Rough figures, taken from calculations and perturbed at random

approximate HSE06 predicts that W on the Hf site beside a Sr atom occupying a Hf site in monoclinic HfO2 (remark: some electrons of W_Hf(-3) may be the host's own) has an equilibrium binding energy at the conduction band's bottom of -0.17 eV.
approximate HSE06 gives Ga occupying one Zr site immediately neighbouring the Si-on-Zr substitution in monoclinic ZrO2 (P21/c) an energy lowering upon pairing, Ga_Zr(-1) + Si_Zr(0) → Ga_Zr–Si_Zr(-1) of 0.26 eV.